Machine-learning estimates, not calculations

{"compound": "TiO(001) (C2/m)/Ni3S2(21-31) (R32) interface", "method": "ML-r²SCAN+rVV10", "ideal work of separation (W_sep) [J/m^2]": 2.4}
{"compound": "HfSiS(001) (P4/nmm)/CuBS2(101) (I-42d) interface", "method": "ML-r²SCAN+rVV10", "remark": "this method failed a lab check: work of separation", "ideal work of separation (W_sep) [J/m^2]": 0.6}
{"compound": "SrCaSi(001) (Pnma)/BaAgSb(11-20) (P6_3/mmc) interface", "method": "ML-r²SCAN+rVV10", "ideal work of separation (W_sep) [J/m^2]": 1}
{"compound": "AuZn(110) (Pm-3m)/LaMg3(110) (Fm-3m) interface", "method": "ML-r²SCAN+rVV10", "ideal work of separation (W_sep) [J/m^2]": 2.5}
{"compound": "Pm-3n V3Si(100) on I4/mmm Sr4As2O(001)", "method": "ML-r²SCAN+rVV10", "remark": "this method failed a lab check: work of separation", "ideal work of separation (W_sep) [J/m^2]": 2}
{"compound": "CuTe(001) (Pmmn)/CaTi2O4(010) (Cmcm) interface", "method": "ML-r²SCAN+rVV10", "ideal work of separation (W_sep) [J/m^2]": 0.9}
{"compound": "RbDyO2(0001) (R-3m)/V2O5(001) (P2_1/m) interface", "method": "ML-r²SCAN+rVV10", "ideal work of separation (W_sep) [J/m^2]": 0.8}
{"compound": "Pm-3m Sr3SnO(100) on R-3c Ga2O3(01-12)", "method": "ML-r²SCAN+rVV10", "remark": "this method failed a lab check: work of separation", "ideal work of separation (W_sep) [J/m^2]": 2.4}
{"compound": "Fd-3m YPt2(110) on I4/mmm Y2BiO2(101)", "method": "ML-r²SCAN+rVV10", "ideal work of separation (W_sep) [J/m^2]": 1.9}
{"compound": "Pm-3m YbHg(100) on R-3c LaAlO3(10-14)", "method": "ML-r²SCAN+rVV10", "remark": "this method failed a lab check: work of separation", "ideal work of separation (W_sep) [J/m^2]": 1.5}
{"compound": "Co(100) (Fm-3m)/Pd2B(101) (Pnnm) interface", "method": "ML-r²SCAN+rVV10", "ideal work of separation (W_sep) [J/m^2]": 3.8}
{"compound": "AlN(10-10) (P6_3mc)/CaCd2P2(10-11) (P-3m1) interface", "method": "ML-r²SCAN+rVV10", "ideal work of separation (W_sep) [J/m^2]": 1.1}
{"compound": "B13C2(01-12) (R-3m)/SnWO4(010) (Pnna) interface", "method": "ML-r²SCAN+rVV10", "remark": "this method failed a lab check: work of separation", "ideal work of separation (W_sep) [J/m^2]": 2.3}
{"compound": "P-3m1 Ge2Sb2Te5(0001) on Fm-3m PbSe(111)", "method": "ML-r²SCAN+rVV10", "ideal work of separation (W_sep) [J/m^2]": 0.4}
{"compound": "TlBiTe2(01-12) (R-3m)/Li3Sb(111) (Fm-3m) interface", "method": "ML-r²SCAN+rVV10", "ideal work of separation (W_sep) [J/m^2]": 0.6}
{"compound": "Sn(110) (I4_1/amd)/LiI(111) (Fm-3m) interface", "method": "ML-r²SCAN+rVV10", "remark": "this method failed a lab check: work of separation", "ideal work of separation (W_sep) [J/m^2]": 0.3}
{"compound": "Zr3GeO8(001) (I-42m)/ZnSiN2(010) (Pna2_1) interface", "method": "ML-r²SCAN+rVV10", "ideal work of separation (W_sep) [J/m^2]": 3}
{"compound": "P63/mmc Pt2B(0001) on Fm-3m PmPo(100)", "method": "ML-r²SCAN+rVV10", "ideal work of separation (W_sep) [J/m^2]": 2.4}
{"compound": "Pm-3m LaPb3(100) on P6422 TaSi2(10-11)", "method": "ML-r²SCAN+rVV10", "ideal work of separation (W_sep) [J/m^2]": 1.9}
{"compound": "NbB2(0001) (P6/mmm)/HfIr3(100) (Pm-3m) interface", "method": "ML-r²SCAN+rVV10", "ideal work of separation (W_sep) [J/m^2]": 6.9}
{"compound": "film of Sn(100) on rutile-type TiO2(100)", "method": "ML-r²SCAN+rVV10", "remark": "this method failed a lab check: a work of adhesion's change between two substrates", "separation work [J/m^2]": 0.5}
{"compound": "P21/c Bi2O3(010) on I-42d AgInSe2(101)", "method": "ML-r²SCAN+rVV10", "ideal work of separation (W_sep) [J/m^2]": 0.8}
{"compound": "film of Ca(001) on TaB(101)", "method": "ML-r²SCAN+rVV10", "remark": "this method has passed no lab check, and failed one on pairs that react", "separation work [J/m^2]": 2.2}
{"compound": "P6/mmm SrPd5(11-21) on P-31c Ti6O(10-10)", "method": "ML-r²SCAN+rVV10", "ideal work of separation (W_sep) [J/m^2]": 4.3}
{"compound": "Pm-3m BaMoO3(100) on C2/m CuAl(10-1)", "method": "ML-r²SCAN+rVV10", "ideal work of separation (W_sep) [J/m^2]": 2}
{"compound": "MoTe2(001) (P2_1/m)/Cu2MgSiSe4(110) (Pmn2_1) interface", "method": "ML-r²SCAN+rVV10", "remark": "this method failed a lab check: work of separation", "ideal work of separation (W_sep) [J/m^2]": 0.3}
{"compound": "LaPd3(110) (Pm-3m)/Sr2SnS4(010) (Ama2) interface", "method": "ML-r²SCAN+rVV10", "remark": "this method failed a lab check: work of separation", "ideal work of separation (W_sep) [J/m^2]": 1.3}
{"compound": "P-31m Ta2N(10-10) on Im-3m Nb(110)", "method": "ML-r²SCAN+rVV10", "ideal work of separation (W_sep) [J/m^2]": 4.3}
{"compound": "Ni2B(211) (I4/mcm)/ZrO2(001) (P4_2/nmc) interface", "method": "ML-r²SCAN+rVV10", "remark": "this method failed a lab check: work of separation", "ideal work of separation (W_sep) [J/m^2]": 1.5}
{"compound": "Pd(110) (Fm-3m)/Er2O2Se(0001) (P-3m1) interface", "method": "ML-r²SCAN+rVV10", "remark": "this method failed a lab check: work of separation", "ideal work of separation (W_sep) [J/m^2]": 1.5}
{"compound": "Cmcm VB(001) on Pmmn TaNi3(010)", "method": "ML-r²SCAN+rVV10", "ideal work of separation (W_sep) [J/m^2]": 5.8}
{"compound": "CoSn2(110) (I4/mcm)/MgF2(101) (P4_2/mnm) interface", "method": "ML-r²SCAN+rVV10", "remark": "this method failed a lab check: work of separation", "ideal work of separation (W_sep) [J/m^2]": 0.4}